Surrogate-model predictions

## 4H-SiC [P63mc, no. 186], titanium–magnesium complex (Ti(Si)–Mg(C))
ML-DFT-HSE06 results
remark: shallow levels aren't counted
(0/-1) thermodynamic transition level above the valence band edge: 1.62 eV

## monoclinic HfO2, nitrogen–lanthanum complex (N(i)–La(Hf))
estimated DFT-HSE06 results
binding energy Eb (energy released on pairing) for (La(Hf)–N(i))⁻⁴ formed from La(Hf)⁻¹ + N(i)⁻³: -0.17 eV

## monoclinic ordered Hf0.5Zr0.5O2 [Pc, no. 7], nitrogen–scandium complex (N(i)–Sc(Hf)), modeled as an ordered alloy
surrogate DFT-HSE06 results
binding energy Eb (energy released on pairing) for (Sc(Hf)–N(i))⁰ formed from Sc(Hf)⁻¹ + N(i)⁺¹: 0.45 eV

## ZnSe [F-43m], Ga migration by the interstitial mechanism, zinc-blende, charge +1
ML-predicted DFT-r2SCAN results
migration barrier: 0.99 eV